Estimated by a model fitted to DFT

zinc-blende InP, nearest-neighbour pair of Si at a site normally held by In and an extra Be atom between lattice sites by ML-predicted HSE06 => binding energy for E_F pinned at the conduction band's bottom 0.48 eV
α-Al2O3 in R-3c, Re_Al-Na_i pair by ML-predicted HSE06 (remark: shallow levels aren't counted) => E(+2/+1) − E_VBM 4.14 eV